formula, space group, method, elastic modulus c44 [GPa]
AgP2, P2_1/c, ML-r²SCAN+rVV10, 37.5
Sc6PtS5, C2/m, ML-r²SCAN+rVV10, 74.2
LaRuSnSb, F-43m, ML-DFT-r2SCAN, 23.3
Sr2NdGaO6, P2_1/c, ML-DFT-r2SCAN, 54.6
SrY2Ge2, P4/mbm, ML-DFT-r2SCAN, 49.3
EuNiPdIn5, Imm2, ML-DFT-r2SCAN, 31.2
VSi9Sn2, P4/mmm, ML-DFT-r2SCAN, 50.6
Y6Ti2Ni3Ge7, C2/m, ML-DFT-r2SCAN, 66.1
Tb4Rh2N, Fd-3m, ML-DFT-r2SCAN, 38.8
PdTa3, Im-3, ML-DFT-r2SCAN, 68.2
La2AuIn, P21/m, ML-DFT-r2SCAN, 26.7
La3Ti2In3, C2/m, ML-DFT-r2SCAN, 43.3
Yb2Mn22AgSn17Rh4, P-42m, ML-DFT-r2SCAN, 43.2
SrCePrIn2Ir, Amm2, ML-DFT-r2SCAN, 28.3
Cr5Be2P, I4/mcm, ML-DFT-r2SCAN, 141.6
BaTiNb2O8, P-3m1, ML-DFT-r2SCAN, 27.9
RuRh2Si4, I4_122, ML-DFT-r2SCAN, 100.7
Ba2Au3Sn4Sb, P-4m2, ML-DFT-r2SCAN, 20.0
Sr2PS5, P2_1/c, ML-r²SCAN+rVV10, 20.2
Ba3BeZn8Si8O28, C2/c, ML-DFT-r2SCAN, 41.6
PrLuO3, Cmcm, ML-r²SCAN+rVV10, 64.3
Ta2GeS6, Cm, ML-r²SCAN+rVV10, 15.4
Ca2Pd6P, C2/m, ML-DFT-r2SCAN, 32.2
TiRe4W3C6, P63/mmc, ML-DFT-r2SCAN, 228.3
ScGaCu8AgBi, R-3m, ML-DFT-r2SCAN, 37.8
Sr2As6O15(SeO3)2, P-1, ML-DFT-r2SCAN, 24.2
ThNBr, P4/nmm, ML-DFT-r2SCAN, 27.7
La4Ta3NbO16, R-3, ML-DFT-r2SCAN, 64.1
ScRhSb, P-62m, ML-DFT-r2SCAN, 57.9
CsBiSnBr6, P312, ML-r²SCAN+rVV10, 5.1
Pu2N2Se, P-3m1, ML-DFT-r2SCAN, 66.8
CsCr5In7Au7S36, Ibam, ML-DFT-r2SCAN, 15.5